# Neural-network predictions for materials that may not exist

formula; space group; theory; remark; result
(001) Au2Pd4Si7 surface; C2/m; ML-r2SCAN; -; surface formation energy 1.11 J m⁻²
Hf2PbO6; C2/m; ML-r2SCAN; -; ε_inf 5.16
IrNi3Te8; C2/m; ML-r2SCAN+rVV10; -; predicted Eg 0.00 eV
PtHg2V4La; P-3m1; ML-r2SCAN; -; K0 89 GPa
Al-Y-O-N glass (cation ratio Al:Y = 67:33, N/(N+O) = 0.08); -; ML-HSE06; a learned potential made the glass; predicted bandgap energy with band tails included 4.52 eV
hexagonal MoTe2 (0001)/hexagonal ZnS (10-10) [4H polytype] interface; -; ML-r2SCAN+rVV10 with HSE06 band edges; -; Ev(film) - Ev(substrate) 1.20 eV
AlMgY3Ra2Sb2Te9; P-1; ML-r2SCAN+rVV10; without LO-TO splitting; highest optical phonon frequency at Γ 312 1/cm
Mg3Nb2Ga3Au31; P4/mmm; ML-r2SCAN; -; K0 140 GPa
SnCaB2S6; R-3; ML-r2SCAN+rVV10; -; E_form -0.85 eV atom⁻¹
h-BN monolayer in contact with ZrSiTe; -; ML-r2SCAN+rVV10 with HSE06 band edges; this method failed a lab check; φBn 3.74 eV
BiOI monolayer in contact with Ir (100); -; ML-r2SCAN+rVV10 with HSE06 band edges; this method failed a lab check; φBn -0.34 eV
(011) Be2AgNaAs2Se6 surface; I222; ML-r2SCAN; -; ionization potential (IP) 5.33 eV